Machine-learning estimates, not calculations

| compound | method | remark | ideal work of separation (W_sep) [J m-2] |
|---|---|---|---|
| TiSe(10-10) (P6_3/mmc)/TiS3(101) (P2_1/m) | ML-predicted r2SCAN+rVV10 | this method failed a lab check: work of separation | 0.7 |
| Fe3O4(110) (Fd-3m)/MgRh2O4(110) (Fd-3m) | ML-predicted r2SCAN+rVV10 | this method failed a lab check: work of separation | 2.7 |
| KHgF3(110) (Pm-3m)/GdScO3(001) (Pnma) | ML-predicted r2SCAN+rVV10 | - | 2.3 |
| I4/mmm Pt2Si(112) on Fm-3m Rh(100) | ML-predicted r2SCAN+rVV10 | - | 4.1 |